ML-HSE06, on the structure from r2SCAN predicts that MnFe3Pb4S4O4 (C2) has a high-frequency dielectric constant ε∞ of 7.70.

ML-r2SCAN gives monoclinic SbO2 (C2/c) a high-frequency dielectric constant ε∞ of 4.90.

ML-r2SCAN gives HgAs2 (P43212) a high-frequency dielectric constant ε∞ of 14.6.

ML-r2SCAN predicts that orthorhombic In2GeTe (Pnna) has an electronic contribution to the dielectric constant from r2SCAN of 14.3.

ML-HSE06 predicts that rhombohedral Ca3Sn5Te7Se2 (R3m) has a high-frequency dielectric constant ε∞ of 16.6.

ML-r2SCAN+U and HSE06 gives K4As2O7 (C2/c) a high-frequency dielectric constant ε∞ of 2.41.

ML-HSE06 gives trigonal Rb3CaGe2Cl9 (P-3m1) a high-frequency dielectric constant ε∞ of 3.34.

ML-r2SCAN+U+rVV10 and HSE06 predicts that cubic V4CrGe3F28 (Fd-3m) has a high-frequency dielectric constant ε∞ of 2.22.

ML-r2SCAN predicts that Hg4ZnS5 (R3m) has a high-frequency dielectric constant ε∞ of 9.5.

ML-HSE06 predicts that rhombohedral CdAl2O4 (R-3) has a high-frequency dielectric constant ε∞ of 2.77.

ML-r2SCAN predicts that Ca2In2O5 (Ima2) has a high-frequency dielectric constant ε∞ of 3.88.

ML-HSE06 predicts that KCrF4 (P21/c) has a high-frequency dielectric constant ε∞ of 2.19.

ML-r2SCAN and r2SCAN+rVV10 predicts that tetragonal CuTlGeTe4 (I-4) has a high-frequency dielectric constant ε∞ of 15.5.

ML-r2SCAN and r2SCAN+rVV10 gives monoclinic NiCr2S4 (C2/c) a high-frequency dielectric constant ε∞ of 13.3.

ML-r2SCAN gives tetragonal Ba14Na6CdO18 (I4/mmm) a high-frequency dielectric constant ε∞ of 3.81.

ML-r2SCAN and HSE06 predicts that RhRuF6 (R-3) has a high-frequency dielectric constant ε∞ of 3.79.

ML-HSE06 predicts that trigonal C8H11N4NaO8 (P3m1) has a high-frequency dielectric constant ε∞ of 2.57.

ML-HSE06 predicts that orthorhombic CsLuMgTe3 (Cmcm) has a high-frequency dielectric constant ε∞ of 5.42.

ML-HSE06 predicts that Mg10V6O25 (P-6) has a high-frequency dielectric constant ε∞ of 3.15.

ML-r2SCAN gives ScAl3N4 (P63mc) an electronic contribution to the dielectric constant from r2SCAN of 4.84.

ML-r2SCAN predicts that trigonal La8Ge10Si8O13 (P-3m1) has a high-frequency dielectric constant ε∞ of 8.5.

ML-r2SCAN gives triclinic ZnGaGe2SbS9 (P1) an electronic contribution to the dielectric constant from r2SCAN of 5.77.

ML-r2SCAN gives monoclinic Hg6Si2O7 (C2/m) an electronic contribution to the dielectric constant from r2SCAN of 5.27.

ML-HSE06 predicts that monoclinic Ba3Ga2O6 (P2_1) has a high-frequency dielectric constant ε∞ of 3.28.